Machine-learning estimates, not calculations

When tetragonal CoPt(001) on top of tetragonal BaS3(101) is calculated with ML-estimated r2SCAN+rVV10 (remark: this method failed a lab check: work of separation), the work of separation is 3 J/m².
We ran ML-estimated r2SCAN+rVV10 on P63/mmc Be(10-10) on Fd-3m ScNi2(100) and found that its work of separation is 3.98 J/m².